Task: estimate the ML-r2SCAN+rVV10 with HSE06 band edges result for CuPd(110) on SnO(001) (litharge structure).
Answer: φ_Bn -0.18 eV

Task: estimate the ML-r²SCAN result for BaTc9Ag6Sb2Pt3 [I4/mmm].
Answer: ΔH_f -0.11 eV per atom

Q: What does ML-r²SCAN give for a TaIr3 contact on CdTe(001)?
A: The interface energy per unit area is 1.57 J/m².

Task: estimate the ML-BEEF-vdW, on RPBE's structures result for the (110) facet of InB [Immm].
Answer: E_ads(F) from BEEF-vdW -0.88 eV

Q: What does ML-HSE give for a-Ge–Si–Se (4 at.% Ge, 6 at.% Si and 90 at.% Se) (remark: a learned potential made the glass)?
A: The estimated energy gap excluding band tails is 2.33 eV.

Q: What does ML-r2SCAN+rVV10 give for a film of β-Mo2N(001) on cubic C(110) (remark: this method failed a lab check)?
A: The work of separation is 4.10 J/m².

Task: estimate the ML-r²SCAN result for amorphous Ni61Lu29Mo10 (remark: a learned potential made the glass).
Answer: ΔE_form -0.24 eV per atom

Q: What does ML-r²SCAN give for TbB [R-3m]?
A: The G-modulus is 39.9 GPa.